ML estimates for real and hypothetical materials.

Q: What does ML-r²SCAN give for Hf3Zr6O (space group Cmc21)?
A: The sunlight absorbed by an opaque piece is 40.5 %.

Task: estimate the ML-r²SCAN result for Ba3Ge6N2O12 (space group P-3, trigonal).
Answer: hole mass (in the ab plane) 5.2 m_e

Task: estimate the ML-r2SCAN+U shifted to the HSE06 gap result for Br5Li2Mn (space group Cm, monoclinic).
Answer: onset of direct absorption at 10 per μm 1.81 eV

Q: What does ML-r2SCAN+U give for GeO8SiV2 (space group P2_13, cubic)?
A: The electron density of states mass is 13.8 m_e.

Task: estimate the ML-r2SCAN+rVV10 result for non-crystalline indium tin aluminum zirconium oxide (Sn/(In+Sn+Al+Zr) = 0.28, Al/(In+Sn+Al+Zr) = 0.27, Zr/(In+Sn+Al+Zr) = 0.16) (remark: a learned potential made the glass).
Answer: mean coordination of the cations 5.58

Q: What does ML-r²SCAN give for Mo6S8Tm (space group R-3, rhombohedral)?
A: The reflectance (633 nm) is 44.9 %.

Task: estimate the ML-r²SCAN result for Ba3Mo4NbNi3Pd6Ta3 (space group Pmn2_1, orthorhombic).
Answer: transverse sound speed 1.97 km/s

Task: estimate the ML-r2SCAN+U shifted to the HSE06 gap result for CoLa2O6Sr (space group Cmc2_1, orthorhombic).
Answer: refractive index at 589 nm (along c) 2.22

Task: estimate the ML-r²SCAN result for AuBa2Ga4In3 (space group P-4m2, tetragonal).
Answer: rms Fermi velocity 6.90 ×10⁵ m/s

Q: What does ML-r2SCAN shifted to the HSE06 gap give for KAgCl4 (space group I4/mcm)?
A: The birefringence at 589 nm is 0.57.

Q: What does ML-r2SCAN+U give for CoCu2O5Sc (space group Cmce, orthorhombic)?
A: The elastic constant (C66) is 53.8 GPa.

Task: estimate the ML-r²SCAN result for AgAu6Sc2Ta2Y (space group Pmmm, orthorhombic).
Answer: resistivity times mean free path along best axis 10.6 ×10⁻¹⁶ Ω m²

Task: estimate the ML-r2SCAN+rVV10 shifted to the HSE06 gap result for CsS3SeV (space group P-1, triclinic).
Answer: predicted onset above band gap 0.074 eV

Q: What does ML-r2SCAN+rVV10 and r2SCAN give for AsTe2 (space group C2)?
A: The largest shear d is 124 pC/N.

Q: What does ML-r²SCAN give for CuMo4Si (space group I422, tetragonal)?
A: The lowest plasma frequency is 3.72 eV.

Q: What does ML-r²SCAN give for TiPt6Zn5 (space group P2/m)?
A: The interband ε2 (1 eV) is 34.9.